Surrogate-model predictions

Formula; Method; Remark; W_sep [J/m^2]
Cr(110) bonded to Mo-terminated SrMoO3(001); ML-predicted r2SCAN+rVV10; this method has passed no lab check, and failed one on pairs that react; 2.94
P63/mcm Sc5Ge3(10-11) on P63/mcm Zr5Al3C(10-11); ML-predicted r2SCAN+rVV10; -; 3.26